{"compound": "Y3PdAl3Sn2", "space_group": "#189", "system": "V_Sn migration, path: the easiest", "method": "ML-r²SCAN on a learned potential's paths", "migration barrier [eV]": 1.2}
{"compound": "Cs6K2Sb2Se", "space_group": "P2", "system": "Se migration by the vacancy mechanism, charge: 1, path: the easiest", "method": "ML-HSE06 on a learned potential's paths", "migration barrier [eV]": 1.4}
{"compound": "Ta2NiB2", "space_group": "#71", "system": "V_B migration, path: the easiest", "method": "ML-r²SCAN on a learned potential's paths", "migration barrier [eV]": 2.5}
{"compound": "Cd5SrO6", "space_group": "#12", "system": "V_O migration, ion charge: -2, path: the easiest", "method": "ML-HSE06 on a learned potential's paths", "migration barrier [eV]": 1.0}
{"compound": "PdVO3", "space_group": "#148", "system": "Vac_Pd migration, ion charge: 1, path: the easiest", "method": "ML-r²SCAN on a learned potential's paths", "migration barrier [eV]": 0.8}
{"compound": "tin dioxide", "space_group": "#205", "system": "V_O migration, path: the easiest", "method": "ML-r²SCAN on a learned potential's paths", "migration barrier [eV]": 1.1}
{"compound": "PbBi3", "space_group": "#166", "system": "interstitial Pb (Pb_i) diffusion, path: the easiest", "method": "ML-r²SCAN on a learned potential's paths", "migration barrier [eV]": 0.2}
{"compound": "dithallium tritelluride", "space_group": "#70", "system": "V_Tl migration, ion charge: 3, path: the easiest", "method": "ML-r²SCAN+rVV10 on a learned potential's paths", "migration barrier [eV]": 0.5}
{"compound": "CaZnAs", "space_group": "#12", "system": "interstitial Zn (Zn_i) diffusion, ion charge: 3, path: the easiest", "method": "ML-r²SCAN+rVV10 on a learned potential's paths", "migration barrier [eV]": 0.4}
{"compound": "Y6Ga2O", "space_group": "P21/c", "system": "O migration by the vacancy mechanism, path: the easiest", "method": "ML-r²SCAN on a learned potential's paths", "migration barrier [eV]": 2.3}
{"compound": "ZnPtO3", "space_group": "#148", "system": "V_Zn migration, ion charge: 2, path: the easiest", "method": "ML-HSE06 on a learned potential's paths", "migration barrier [eV]": 0.9}
{"compound": "copper cadmium tin sulfide", "space_group": "#121", "system": "V_Cu migration, ion charge: 1, path: the easiest", "method": "ML-r²SCAN on a learned potential's paths", "migration barrier [eV]": 1.1}
{"compound": "YBO2Se", "space_group": "#36", "system": "interstitial Se (Se_i) diffusion, ion charge: 2, path: the easiest", "method": "ML-HSE06 on a learned potential's paths", "migration barrier [eV]": 0.4}
{"compound": "Nb2O5", "space_group": "C2/c", "system": "O migration by the vacancy mechanism, charge: -2, path: the easiest", "method": "ML-r²SCAN on a learned potential's paths", "migration barrier [eV]": 1.1}
{"compound": "ordered Sc0.5In0.5N", "space_group": "#166", "system": "V_N migration, ion charge: -3, path: the easiest", "method": "ML-HSE06 on a learned potential's paths", "migration barrier [eV]": 1.8}
{"compound": "SrAm2Ta2O9", "space_group": "#4", "system": "V_Sr migration, ion charge: 2, path: the easiest", "method": "ML-HSE06 on a learned potential's paths", "migration barrier [eV]": 3.1}
{"compound": "YTiCuSi2", "space_group": "#119", "system": "interstitial Si (Si_i) diffusion, path: the easiest", "method": "ML-r²SCAN on a learned potential's paths", "migration barrier [eV]": 0.7}
{"compound": "La8Sn5Sb", "space_group": "#82", "system": "V_La migration, path: the easiest", "method": "ML-r²SCAN on a learned potential's paths", "migration barrier [eV]": 0.9}
{"compound": "Mg19In8Sb14As7", "space_group": "Pn-3", "system": "In migration by the vacancy mechanism, charge: 3, path: the easiest", "method": "ML-HSE06 on a learned potential's paths", "migration barrier [eV]": 1.2}
{"compound": "BaS", "space_group": "Fm-3m", "system": "S migration by the interstitial mechanism, path: the easiest", "method": "ML-r²SCAN+rVV10 on a learned potential's paths", "migration barrier [eV]": 0.4}
{"compound": "HfZrTiIr", "space_group": "#44", "system": "V_Ir migration, path: the easiest", "method": "ML-r²SCAN on a learned potential's paths", "migration barrier [eV]": 2.4}
{"compound": "FrErTe2", "space_group": "#194", "system": "V_Te migration, ion charge: -2, path: the easiest", "method": "ML-r²SCAN+rVV10 on a learned potential's paths", "migration barrier [eV]": 1.4}
{"compound": "orthorhombic GdTiO3", "system": "interstitial O (O_i) diffusion, ion charge: -2, path: the easiest", "method": "ML-HSE06 on a learned potential's paths", "migration barrier [eV]": 0.4}
{"compound": "KAlSiSe4", "space_group": "#23", "system": "interstitial Al (Al_i) diffusion, ion charge: 2, path: the easiest", "method": "ML-HSE06 on a learned potential's paths", "migration barrier [eV]": 0.6}
{"compound": "SrLaAlGeO6", "space_group": "#216", "system": "V_O migration, ion charge: -2, path: the easiest", "method": "ML-r²SCAN on a learned potential's paths", "migration barrier [eV]": 0.6}
{"compound": "TlGaO3", "space_group": "Pnma", "system": "O migration by the vacancy mechanism, charge: -2, path: the easiest", "method": "ML-r²SCAN on a learned potential's paths", "migration barrier [eV]": 0.6}
{"compound": "Ga3MoC", "space_group": "#221", "system": "V_Ga migration, path: the easiest", "method": "ML-r²SCAN on a learned potential's paths", "migration barrier [eV]": 0.7}
{"compound": "In4SbP3", "space_group": "P-43m", "system": "In migration by the vacancy mechanism, charge: 3, path: the easiest", "method": "ML-r²SCAN+rVV10 on a learned potential's paths", "migration barrier [eV]": 1.4}
{"compound": "Ag2CdTiS4", "space_group": "#121", "system": "interstitial Ti (Ti_i) diffusion, ion charge: 1, path: the easiest", "method": "ML-r²SCAN+rVV10 on a learned potential's paths", "migration barrier [eV]": 1.1}
{"compound": "Be3MoN4", "space_group": "Pmn21", "system": "Be migration by the interstitial mechanism, charge: 2, path: the easiest", "method": "ML-r²SCAN on a learned potential's paths", "migration barrier [eV]": 0.8}
{"compound": "Th2Ti7ZnNi2N9", "space_group": "#139", "system": "interstitial Ni (Ni_i) diffusion, path: the easiest", "method": "ML-r²SCAN on a learned potential's paths", "migration barrier [eV]": 1.0}
{"compound": "BiGaS3", "space_group": "#161", "system": "interstitial Ga (Ga_i) diffusion, ion charge: 3, path: the easiest", "method": "ML-r²SCAN on a learned potential's paths", "migration barrier [eV]": 0.8}